Estimated by a model fitted to DFT

Compound & Theory & Remark & Work of separation [J/m²] \\
\hline
BaNb4O6 (001) [P4/mmm]/Y2C3 (100) [I-43d] & ML-estimated r2SCAN+rVV10 & - & 1.97 \\
FeAl3Si2 (001) [Pbcn]/BaNb4O6 (001) [P4/mmm] & ML-estimated r2SCAN+rVV10 & - & 2.17 \\
ZnSe (100) [F-43m]/KF (100) [Fm-3m] & ML-estimated r2SCAN+rVV10 & - & 0.4 \\
La (001) on top of YB2 (10−11) & ML-estimated r2SCAN+rVV10 & this method has passed no lab check, and failed one on pairs that react & 2.1 \\
DyNiSb (100) [F-43m]/AlSb (100) [F-43m] & ML-estimated r2SCAN+rVV10 & - & 2.27 \\
YP (100) [Fm-3m]/YCuS2 (100) [Pnma] & ML-estimated r2SCAN+rVV10 & this method failed a lab check: work of separation & 0.86 \\
R-3m YOF(0001) on Pmn21 Ag3PS4(010) & ML-estimated r2SCAN+rVV10 & - & 0.38 \\
Pnma Ru4Si3(001) on I-42d AgGaS2(110) & ML-estimated r2SCAN+rVV10 & this method failed a lab check: work of separation & 1.81 \\
Ag(111) on LiF(001) (rock salt structure) & ML-estimated r2SCAN+rVV10 & this method failed a lab check: a work of adhesion's change between two substrates & 0.36 \\
YB2 (10-10) [P6/mmm]/RuAs2 (010) [Pnnm] & ML-estimated r2SCAN+rVV10 & this method failed a lab check: work of separation & 2.82 \\
NdGa2 (0001) [P6/mmm]/MnPt (110) [P4/mmm] & ML-estimated r2SCAN+rVV10 & - & 3.06 \\
P-6m2 WN(10-12) on Fm-3m HfC(100) & ML-estimated r2SCAN+rVV10 & - & 3.33 \\
AlInAs2 (100) [P-4m2] [zincblende (110)]/ZrO2 (100) [P4_2/nmc] & ML-estimated r2SCAN+rVV10 & - & 0.96 \\
Sc (0001) on top of Sr-terminated SrSnO3 (010) & ML-estimated r2SCAN+rVV10 & this method failed a lab check: a work of adhesion's change between two substrates & 1.75 \\
Pm-3m TlCl(110) on Cmcm Ta3N5(001) & ML-estimated r2SCAN+rVV10 & - & 1.04 \\
I4/mmm Bi2O2Te(101) on P-3m1 Nd2O3(0001) & ML-estimated r2SCAN+rVV10 & - & 0.54 \\